Estimates, from a fitted model

For each compound: ML-estimated nanoindentation hardness [GPa]; ML-estimated melting temperature [kelvins]; ML-estimated elastic modulus E [GPa]
GeZr: 8.0 2258 192
Al₅La₃O₁₂: 13.2 2071 203
SiBW: 21.1 2310 450
LaPb₁₃: 0.59 660 33.3
PtSn₀.₈₀₇₅Si₀.₀₄₂₅Sb₀.₁₂Bi₀.₀₃₅: 5.6 1325 122
HfTaTi: 3.07 1956 88
PdSi₄: 8.8 1083 159
Pd₂Sr₅: 1.13 896 26.1
Ir₂Si₃: 14.7 1752 254
AgScSe₄Zr: 2.22 1484 56
AgCTi₂: 5.8 1878 170
Ni0.71Al0.29: 4.15 1496 201
AgTe₃.₆S₀.₄Au: 1.42 826 43.8
As₃Zr₅ (space group #140): 7.9 2338 170
GaSb₀.₀₄N₀.₉₆ (space group #216): 15.8 2062 264
Al₄C₄Sn: 8.6 1735 225
Ti4.968Al0.16Si1.436Ge1.436: 11.9 2139 223
GeTi₃ (space group #221): 7.4 1827 162
B₁₂Co: 29.3 1932 452
CuSb: 2.47 805 77
Hf3Nb4Ge3O22: 9.8 1780 194
Cr₄LaSi₈: 10.3 1674 263
Na9YbTe6: 1.06 1164 30.2
Ge₆Ni₁₃Zn₅: 3.90 1231 139